Neural-network predictions for real and hypothetical materials (not simulated directly):

Ga$_{0.4375}$Al$_{0.5625}$Sb/Al$_{0.125}$In$_{0.875}$As interface, strained to ZnTe (001) by ML-HSE06 + SOC (remark: this method failed a lab check) → barrier height for electrons going from Al$_{0.5625}$Ga$_{0.4375}$Sb to In$_{0.875}$Al$_{0.125}$As -1.17 eV
Pmmn Cu3Al(100) on Pnma Ca2SiO4(010) by ML-r2SCAN+rVV10 with HSE06 band edges (remark: this method failed a lab check) → Schottky barrier Φ$_{n}$ 2.15 eV
Ti2CoSi2 in P4/mbm by ML-r2SCAN → K$_{0}$ 168 GPa
(0 0 1) Mn$_{5}$Sc$_{6}$ surface in Immm by ML-r2SCAN → surface energy per unit area 1.27 J m-2
NiFeMgGe$_{8}$ in P2/m by ML-r2SCAN → formation energy from the elements 0.03 eV/atom
a-Sm$_{2}$O$_{3}$/4H-SiC heterojunction by ML-r2SCAN with hybrid band edges (remark: a learned potential made the glass; this method failed a lab check; 4f levels left out) → conduction band offset (Sm$_{2}$O$_{3}$ relative to 4H-SiC) -0.41 eV
Pb$_{2}$V$_{4}$CN in P6$_{3}$/mmc by ML-PBEsol → K$_{0}$ 145 GPa
IrRhMnO$_{6}$ in P$\bar{3}$1c by ML-HSE06 → predicted bandgap 0.00 eV
Al$_{2}$Pd$_{6}$P in P$\bar{6}$2m by ML-r2SCAN → formation energy from the elements -0.71 eV/atom
amorphous Ga90Al10 oxide by ML-r2SCAN (remark: a learned potential made the glass) → energy of formation (E$_{form}$) -2.33 eV/atom
Pd$_{2}$Pt$_{3}$Mg in I4$_{1}$/amd by ML-r2SCAN, quasi-harmonic to first order → α$_{V}$/3 at 300 K (r2SCAN) 10.7 ppm/°C
SrMg2F6 in Pnma by ML-HSE06 → predicted bandgap 9.55 eV
amorphous Al$_{27}$Ga$_{26}$Se$_{19}$S$_{28}$ by ML-r2SCAN (remark: a learned potential made the glass) → static dielectric constant 11.3
Ga$_{3}$Li$_{15}$P$_{8}$Cl$_{2}$O$_{31}$ in C2 by ML-HSE06 → optical permittivity ε$_{opt}$ 2.44
amorphous Si$_{22}$C$_{16}$H$_{62}$ (1.849 g/cc) by ML-r2SCAN+rVV10 (remark: a learned potential made the glass) → formation energy relative to the pure elements -0.07 eV/atom
PaIr$_{3}$(100)/Sb$_{2}$Se$_{3}$(100) interface by ML-r2SCAN+rVV10 (remark: this method failed a lab check) → work of separation 2.79 J m-2
gallium monoselenide in R3m, substitutional F impurity at the Se site (F$_\text{Se}$) by ML-r2SCAN+rVV10 with HSE06 band edges (remark: further charges may be stable) → (1+/0) thermodynamic transition level above the valence band edge 0.73 eV
(2 0 $\bar{1}$) TlSeS surface in C2 by ML-r2SCAN+rVV10 → ionization potential 4.73 eV
amorphous 49.4HfO$_{2}$·20.5Sc$_{2}$O$_{3}$·30.1TeO$_{2}$ by ML-r2SCAN+rVV10 (remark: a learned potential made the glass) → elastic modulus 103 GPa
NiCsH$_{3}$ in Pm$\bar{3}$m by ML-r2SCAN+U (remark: without LO-TO splitting) → highest Γ-point phonon frequency 1351 cm^-1
RuAg$_{9}$Mn$_{2}$ in P4/mmm by ML-r2SCAN → formation energy from the elements 0.08 eV/atom
CdZr2SeO8 in Cmmm by ML-r2SCAN → formation energy from the elements -2.18 eV/atom
Mn$_{2}$Sc$_{2}$LiSbO$_{6}$ in R$\bar{3}$m by ML-r2SCAN, quasi-harmonic to first order → α$_{V}$/3 at 300 K (r2SCAN) 12.4 ppm/°C
GeAt$_{2}$ in P$\bar{3}$m1 by ML-r2SCAN+rVV10 → predicted bandgap 1.53 eV
Ge(110) on top of RbNdS$_{2}$(0001) by ML-r2SCAN+rVV10 with HSE06 band edges (remark: 4f levels left out) → barrier height for holes going from Ge to RbNdS$_{2}$ 0.40 eV
(0 0 1) NiSrP$_{2}$O$_{7}$ surface in P$\bar{1}$, from the bulk band edges by ML-r2SCAN+U → ionization potential 7.31 eV
BaCa2H6 in P4/nmm by ML-r2SCAN → hole effective mass m$_{h}$* 0.75 m_0
AgAlTe$_{2}$(110) on top of MoO$_{3}$(100) by ML-r2SCAN+rVV10 with HSE06 band edges → barrier height for holes going from AgAlTe$_{2}$ to MoO$_{3}$ 2.81 eV
amorphous Te52Sb38Zn10 oxide by ML-r2SCAN+rVV10 (remark: a learned potential made the glass) → formation energy relative to the pure elements -1.27 eV/atom
fcc germanium, antimony dissolved at low concentration by ML-r2SCAN → solution enthalpy referenced to the pure solute element 0.76 eV
PbCl$_{2}$(001) on top of Ge(111) by ML-r2SCAN+rVV10 with HSE06 band edges → barrier height for holes going from PbCl$_{2}$ to Ge -3.23 eV
Mn2O(PO4) in P-1 by ML-r2SCAN+U → predicted bandgap 0.76 eV